TaB₂(101̄2) (P6/mmm)/Sc₂O₃(110) (Ia3̄) by ML-r2SCAN+rVV10 with HSE06 band edges (remark: this method failed a lab check) → E_c − E_F at the interface 1.55 eV
P6/mmm YSi2(10-10) on R-3m B6O(0001) by ML-r2SCAN+rVV10 with HSE06 band edges (remark: this method failed a lab check) → E_c − E_F at the interface 0.12 eV
TbAs(100) (Fm3̄m)/Li₂O(111) (Fm3̄m) by ML-r2SCAN+rVV10 with HSE06 band edges (remark: this method failed a lab check; 4f levels left out) → E_c − E_F at the interface 3.94 eV
Fm-3m Rh(110) on Pnma BaSi2O5(100) by ML-r2SCAN+rVV10 with HSE06 band edges (remark: this method failed a lab check) → E_c − E_F at the interface 2.36 eV
LaMg(111) (Pm3̄m)/BaTe₂(101) (I4/mcm) by ML-r2SCAN+rVV10 with HSE06 band edges (remark: this method failed a lab check) → E_c − E_F at the interface 0.44 eV
V₃B₂(100) (P4/mbm)/CdP₂(110) (Pna2₁) by ML-r2SCAN+rVV10 with HSE06 band edges (remark: this method failed a lab check) → E_c − E_F at the interface 1.01 eV
Be(0001) (P6₃/mmc)/GeO₂(101̄0) (P3₁21) by ML-r2SCAN+rVV10 with HSE06 band edges (remark: this method failed a lab check) → E_c − E_F at the interface 0.75 eV
I4/mmm NbGa3(001) on Pnma CSe(100), fit 3 by ML-r2SCAN+rVV10 with HSE06 band edges (remark: this method failed a lab check) → E_c − E_F at the interface 1.31 eV
Al(100) (Fm3̄m)/SrY₂O₄(001) (Pnma) by ML-r2SCAN+rVV10 with HSE06 band edges (remark: this method failed a lab check) → E_c − E_F at the interface 1.14 eV
Fd-3m ScNi2(100) on R-3m CuAlO2(01-12) by ML-r2SCAN+rVV10 with HSE06 band edges (remark: this method failed a lab check) → E_c − E_F at the interface 1.34 eV
ZrW₂(111) (Fd3̄m)/PbI₂(0001) (P6₃mc) [4H polytype] by ML-r2SCAN+rVV10 with HSE06 band edges (remark: this method failed a lab check) → E_c − E_F at the interface 0.24 eV
P-3m1 Sb2Te(0001) on F-43m GaSb(100) by ML-r2SCAN+rVV10 with HSE06 band edges (remark: this method failed a lab check) → E_c − E_F at the interface 0.70 eV
CoSi(100) (P2₁3)/Cu₂CdSnTe₄(001) (I4̄2m) by ML-r2SCAN+rVV10 with HSE06 band edges (remark: this method failed a lab check) → E_c − E_F at the interface 0.15 eV
I41md NbP(103) on P63mc ZnO(11-20) by ML-r2SCAN+rVV10 with HSE06 band edges (remark: this method failed a lab check) → E_c − E_F at the interface 0.07 eV
LiPb(112̄0) (R3̄m)/ScNiBi(110) (F4̄3m) by ML-r2SCAN+rVV10 with HSE06 band edges (remark: this method failed a lab check) → E_c − E_F at the interface 0.26 eV
Pm-3m Pd3Sn(110) on Pnma YScO3(001) by ML-r2SCAN+rVV10 with HSE06 band edges (remark: this method failed a lab check) → E_c − E_F at the interface 3.76 eV